A fitted model's guesses for possibly hypothetical materials (not first-principles results)

When Mg5Zn4O9 in Cmcm is calculated with ML-r2SCAN meta-GGA, the formation energy per atom is -2.32 eV per atom.

When F9Ir2Pd in P321 is calculated with ML-r2SCAN meta-GGA, the formation energy per atom is -1.53 eV per atom.

We ran ML-r2SCAN meta-GGA on Si2Ti2Y in I4/mmm and found that its formation energy per atom is -0.74 eV per atom.

We ran ML-r2SCAN meta-GGA on AlMgSr14 in Amm2 and found that its formation energy per atom is 0.00 eV per atom.